Estimates, from a fitted model

# ML-estimated band gap [eV]; ML-estimated Debye temperature [kelvin]
GaP0.16Sb0.84: 0.80 290
Li0.67Cu0.99Sr0.01O2: 1.04 450
MoPbS3: 0.83 240
SnLaKS4: 2.73 200
Cu2CoBS5: 1.20 360
CsYTe3O7.9Pd0.1 (space group R-3): 2.52 250
ZnSiSb2: 1.18 280
LiP3: 1.84 380
NdPO: 1.08 360
Al2BaNiO5: 3.16 440
SmCs3I6: 3.66 96
Tl3NbSe4: 1.73 120
Zn0.5Mg0.5Cu2SiS4: 3.04 350
Ba0.86Ca0.14O: 4.17 300
In2SiAg2S6: 2.41 220
Si0.94Ga0.06: 0.98 560
Ca0.33V1.67Ti0.33O5: 2.29 420
CaGa2Se1.2S2.8: 3.38 280
Zn0.9Cd0.1Se: 2.52 260
HTmS2: 3.09 260
CdLuAsO: 1.53 260
Sn2SbS1.94O0.06I3: 1.60 140
Sr1.764H2.529Cl0.01I0.99: 3.27 250
Ag5YCa2S6: 2.01 240
Na0.45Tl2.55AuSe2: 0.99 110
Ga5Cd4CsSe12: 2.28 190
CuPtCsBr3: 1.82 120
La20Mo12Br1.6Cl2.4O63: 3.10 340
Fe2Se2O7: 2.45 340
SrSbO2Cl: 3.60 250
CdNa2Si2S6 (space group Cc): 3.29 260
ZnI0.2Br1.8: 4.80 140